Estimates, from a fitted model

compound | ML-estimated fundamental band gap [electron volts]
BaLa₂NiO₄.₇S₀.₃ = 2.1
H₉RhI₃N₃ = 1.9
Mn₅SrP₂As₂ = 0.79
Gd₂.₉Bi₀.₁NbO₇ = 3.8
CuGa₀.₆₂In₀.₃₈Se₂ = 1.3
Cu₁.₈₉Bi₀.₁₁O = 2.2
Rb₂FeSe₂O₆ = 2.7
Yb₀.₁Y₁.₉O₃ = 5.7